Machine-learning estimates, not calculations

[ML-HSE06] 2H-MoS2, Mg_Mo–F_i center: association energy (positive if bound) for Mg_Mo× + F_i′ → (Mg_Mo-F_i)′ = 0.93 eV
[ML-HSE06] 4H-SiC (space group P63mc, #186), C_Si–Ti_Si center: association energy (positive if bound) for C_Si× + Ti_Si′ → (C_Si-Ti_Si)′ = 0.26 eV
[surrogate HSE06] cubic CdTe, P_Cd–Zr_Cd center: association energy (positive if bound) for neutral defects = 0.96 eV
[ML-predicted HSE06] cubic Y2O3, K_Y–Zr_Y center: association energy (positive if bound) for K_Y• + Zr_Y• → (K_Y-Zr_Y)•• = 0.16 eV
[ML-estimated HSE06] monoclinic ZrO2, Ba_Zr–Nb_Zr center: association energy (positive if bound) for neutral defects = 2.58 eV
[ML-HSE06] wurtzite GaN (space group P63mc, #186), P_N–Te_N center: association energy (positive if bound) for P_N× + Te_N• → (P_N-Te_N)• = 0.05 eV
[ML-predicted HSE06] zinc-blende ZnS, Ti_Zn–Ni_i center: association energy (positive if bound) for Fermi energy at mid-gap = 0.28 eV
[surrogate HSE06] Si-I, F_i–Mn_i center: association energy (positive if bound) for F_i′ + Mn_i• → (F_i-Mn_i)× = 1.3 eV
[estimated r2SCAN] tetragonal SnO, Br_i migration, q = -1: migration barrier = 0.27 eV
[ML-predicted HSE06] alpha-Al2O3 (space group R-3c), interstitial C next to interstitial H (remark: shallow levels aren't counted): trap level Et − Ev (+2/+1) = 2.73 eV
[estimated HSE06] HfO2 (space group Pca21), Cd on Hf's site next to Si on Hf's site: association energy (positive if bound) for Cd_Hf′ + Si_Hf× → (Cd_Hf-Si_Hf)′ = 0.75 eV
[estimated HSE06] ceria (CeO2), chromium interstitial defect next to a vanadium interstitial defect: association energy (positive if bound) for Cr_i× + vanadium_i× → (Cr_i-vanadium_i)× = 1 eV